Rough figures, taken from calculations and perturbed at random.

Next is a Si-on-Hf antisite neighboring a N-on-O substitution in hafnium silicate (No. 141), where approximate PBE0 puts the (-/2-) defect level above the top of the valence band at about 6.01 eV.
Approximate r2SCAN (Ansatz, on a learned potential's structure, coarse mesh) | a Σ9(114) boundary in tungsten with oxygen occupying interstice 1 in a simulation cell 2 times the base size | GB segregation energy E_seg per defect | about -2.76 eV
In this work, the Ev(WTe2) - Ev(Mo0.25W0.75S2) for a bilayer with Mo0.25W0.75S2 on top of WTe2 (remark: this method failed a lab check: barrier for holes) at the approximate r2SCAN+rVV10 with HSE06 band edges level is 0.8 eV.
In the case of Ca in Au at 900 K, the Gibbs free energy of grain boundary segregation from approximate r²SCAN is -0.49 eV.
For the electron Schottky barrier shift ΔφBn for the selenium interstitial at site 3 (3 Ti, 2 Ge and 2 Si neighbours) in an amorphous Ti0.50(Si,Ge)0.50 contact layer on Si0.5Ge0.5 (sample 17), the approximate HSE06 + SOC value is -0.01 eV.
For In for Si in plane 1 (site 1, with 3 Ti, 2 Ge and 1 Si as neighbours) at a contact of amorphous Ti0.62(Si,Ge)0.38 on Si0.5Ge0.5, sample 3, the electron Schottky barrier shift ΔφBn at the approximate HSE06 + SOC level of theory is about -0.08 eV.
Evaluating the binding energy Eb (Ca_{Ga}^- + Li_{i}^+ ⇌ (Ca_{Ga}–Li_{i})^0, energy cost of separating the pair) for the Li interstitial neighboring a Ca-on-Ga substitution in beta-gallium oxide with approximate r²SCAN gives 0.40 eV.
System: S for Ge in plane 1 (site 3, with 3 Ti, 2 Ge and 1 Si as neighbours) at a contact of amorphous Ti0.50(Si,Ge)0.50 on Si0.5Ge0.5, sample 2; functional: approximate HSE06 + SOC; electron Schottky barrier shift ΔφBn: about 0.01 eV.
